Rough figures, taken from calculations and perturbed at random

[approximate HSE06] bixbyite In2O3, N in place of one O atom paired with a H_i interstitial (remark: N_O–H_i(+4) may not be converged): binding energy (positive if they attract) (N_O(+3) + H_i(+1) → N_O–H_i(+4)) = -0.51 eV